Estimates for ideal, clean interfaces

Task: estimate the ML-predicted r²SCAN+rVV10 result for P42/n Hf3Ge(100) on Pm-3m ScPt3(100).
Answer: W_sep 5.14 J m-2

Q: What does ML-predicted r²SCAN+rVV10 give for the trigonal CaI₂ (0001)/M'-GdTaO₄ (010) interface?
A: The W_sep is 0.22 J m-2.

Task: estimate the ML-predicted r²SCAN+rVV10 result for the cubic ScAs (100)/monoclinic Nb₂Se (001) interface.
Answer: W_sep 0.85 J m-2

Q: What does ML-predicted r²SCAN+rVV10 give for the hexagonal MoC (112̄0)/monoclinic MoO₂ (101̄) interface?
A: The W_sep is 3.78 J m-2.

Task: estimate the ML-predicted r²SCAN+rVV10 result for the orthorhombic YSi (001)/monoclinic ZrO₂ (110) interface (remark: this method failed a lab check: work of separation).
Answer: W_sep 1.27 J m-2

Task: estimate the ML-predicted r²SCAN+rVV10 result for the orthorhombic Sr₂SnS₄ (010)/cubic BeSe (110) interface.
Answer: W_sep 0.52 J m-2

Task: estimate the ML-predicted r²SCAN+rVV10 result for P4/mmm CoPt(101) on P21/c Pd7Se2(100).
Answer: W_sep 2.75 J m-2

Q: What does ML-predicted r²SCAN+rVV10 give for the tetragonal Zr₃Te (100)/hexagonal Tb (101̄0) interface?
A: The W_sep is 2.46 J m-2.

Q: What does ML-predicted r²SCAN+rVV10 give for the Td-TaIrTe₄ (001)/monoclinic Nb₆C₅ (111̄) interface?
A: The W_sep is 1.52 J m-2.

Task: estimate the ML-predicted r²SCAN+rVV10 result for the tetragonal LaOF (100)/orthorhombic PtGeSe (010) interface.
Answer: W_sep 0.48 J m-2

Q: What does ML-predicted r²SCAN+rVV10 give for the kagome CoSn (101̄0)/cubic HoTe (100) interface?
A: The W_sep is 1.81 J m-2.

Task: estimate the ML-predicted r²SCAN+rVV10 result for the C40 TaGe₂ (101̄0)/rhombohedral KLuS₂ (101̄4) interface (remark: this method failed a lab check: work of separation).
Answer: W_sep 0.95 J m-2

Task: estimate the ML-predicted r²SCAN+rVV10 result for the tetragonal ZrH₂ (101)/orthorhombic Ta₃N₅ (001) interface (remark: this method failed a lab check: work of separation).
Answer: W_sep 1.78 J m-2

Q: What does ML-predicted r²SCAN+rVV10 give for Mg(0001) on Zr-ended Zr2SnC(0001) (211 MAX structure) (remark: this method has passed no lab check, and failed one on pairs that react)?
A: The W_sep is 2.4 J m-2.

Q: What does ML-predicted r²SCAN+rVV10 give for the rhombohedral NiS (112̄0)/cubic Lu₂Ti₂O₇ (110) interface (remark: this method failed a lab check: work of separation)?
A: The W_sep is 0.6 J m-2.

Q: What does ML-predicted r²SCAN+rVV10 give for the cubic CdTe (110)/double perovskite Ca₃WO₆ (010) interface?
A: The W_sep is 0.5 J m-2.

Q: What does ML-predicted r²SCAN+rVV10 give for the tetragonal CuMnAs (001)/cubic HfC (100) interface?
A: The W_sep is 2.52 J m-2.

Q: What does ML-predicted r²SCAN+rVV10 give for the tetragonal Ti₅Se₄ (100)/tetragonal Mo₅Si₃ (101) interface?
A: The W_sep is 1.75 J m-2.

Q: What does ML-predicted r²SCAN+rVV10 give for a film of Re (0001) on Li₂O (111) (remark: this method failed a lab check: a work of adhesion's change between two substrates)?
A: The W_sep is 0.65 J m-2.

Q: What does ML-predicted r²SCAN+rVV10 give for the FeB-type ZrGe (001)/orthorhombic Y₄C₅ (010) interface?
A: The W_sep is 2.55 J m-2.

Q: What does ML-predicted r²SCAN+rVV10 give for the cubic Nb₃Ge (100)/rhombohedral NaYS₂ (101̄4) interface (remark: this method failed a lab check: work of separation)?
A: The W_sep is 1.18 J m-2.

Task: estimate the ML-predicted r²SCAN+rVV10 result for the B2 TiRe (100)/orthorhombic SrNbO₃ (010) interface.
Answer: W_sep 3.11 J m-2

Task: estimate the ML-predicted r²SCAN+rVV10 result for the hexagonal ScB₂ (101̄1)/cubic YbHg (110) interface.
Answer: W_sep 2.23 J m-2

Q: What does ML-predicted r²SCAN+rVV10 give for the cubic V₃Sn (111)/fluorite CaF₂ (111) interface (remark: this method failed a lab check: work of separation)?
A: The W_sep is 1.46 J m-2.

Q: What does ML-predicted r²SCAN+rVV10 give for the hexagonal Zr₅Al₃C (101̄0)/hexagonal AuSn (101̄0) interface?
A: The W_sep is 2.85 J m-2.

Task: estimate the ML-predicted r²SCAN+rVV10 result for the fcc Th (110)/orthorhombic BaPbO₃ (121) interface (remark: this method failed a lab check: work of separation).
Answer: W_sep 5.95 J m-2

Q: What does ML-predicted r²SCAN+rVV10 give for the cubic SrHg (110)/tetragonal CuGaSe₂ (101) interface (remark: this method failed a lab check: work of separation)?
A: The W_sep is 1.44 J m-2.

Task: estimate the ML-predicted r²SCAN+rVV10 result for the monoclinic Nb₂Se (100)/rhombohedral Ti₅Al₂C₃ (0001) interface.
Answer: W_sep 3.13 J m-2

Task: estimate the ML-predicted r²SCAN+rVV10 result for P63/mmc TlInS2(0001) on C2/m Sc2Si2O7(110).
Answer: W_sep 0.23 J m-2

Q: What does ML-predicted r²SCAN+rVV10 give for Im-3m Na(110) on P4/nmm HfSiS(001)?
A: The W_sep is 0.73 J m-2.

Q: What does ML-predicted r²SCAN+rVV10 give for the trigonal Ni₂In₃ (011̄1)/monoclinic Nb₆C₅ (021) interface?
A: The W_sep is 2.39 J m-2.

Task: estimate the ML-predicted r²SCAN+rVV10 result for the hexagonal Nd (0001)/tetragonal TiAl (101) interface.
Answer: W_sep 2.65 J m-2